{"formula": "Co6CuSc", "sg": "R-3m", "xc": "ML-r²SCAN", "lowest-energy plasmon [eV]": 11.5}
{"formula": "IrO3", "sg": "P6322", "xc": "ML-r²SCAN", "lowest-energy plasmon [eV]": 5.8}
{"formula": "GaTaMn2", "sg": "Fm-3m", "xc": "ML-r²SCAN", "lowest-energy plasmon [eV]": 18.1}
{"formula": "Cu4InSi", "sg": "F-43m", "xc": "ML-r²SCAN", "lowest-energy plasmon [eV]": 14.8}
{"formula": "Ga2Zn2Rh2Sn", "sg": "Pn-3m", "xc": "ML-r²SCAN", "lowest-energy plasmon [eV]": 15.0}
{"formula": "Sc2Hf4C7", "sg": "I4/mmm", "xc": "ML-r²SCAN", "lowest-energy plasmon [eV]": 18.1}
{"formula": "MoW2Sc", "sg": "P3m1", "xc": "ML-r²SCAN", "lowest-energy plasmon [eV]": 13.8}
{"formula": "Ba6RuAg5", "sg": "Cmmm", "xc": "ML-r²SCAN", "lowest-energy plasmon [eV]": 7.6}
{"formula": "Pd5HoSi", "sg": "P4/mmm", "xc": "ML-r²SCAN", "lowest-energy plasmon [eV]": 11.6}
{"formula": "Sc6W5Zn", "sg": "Immm", "xc": "ML-r²SCAN", "lowest-energy plasmon [eV]": 15.3}
{"formula": "La5RuAg4", "sg": "P4/mmm", "xc": "ML-r²SCAN", "lowest-energy plasmon [eV]": 10.8}
{"formula": "Al3PdEu", "sg": "I4mm", "xc": "ML-r²SCAN", "lowest-energy plasmon [eV]": 13.8}
{"formula": "Sc6SnGe3Au14", "sg": "R3", "xc": "ML-r²SCAN", "lowest-energy plasmon [eV]": 11.9}
{"formula": "Lu3As3Pd3W", "sg": "F-43m", "xc": "ML-r²SCAN", "lowest-energy plasmon [eV]": 16.3}
{"formula": "Sr2AgZn3C4", "sg": "P-4m2", "xc": "ML-r²SCAN", "lowest-energy plasmon [eV]": 11.1}
{"formula": "TiAuPtAl", "sg": "R-3m", "xc": "ML-r²SCAN", "lowest-energy plasmon [eV]": 13.9}